crystal & space group & case & theory & percentage contribution of four-phonon processes to the scattering of heat-carrying phonons \\
\hline
BaBe3(BO3)2F2 & P-3 & at 300 K & ML-DFT (r2SCAN) & 9 \\
CaFeO(AsO4) & C2/c & at 300 K & ML-r2SCAN+U & 13 \\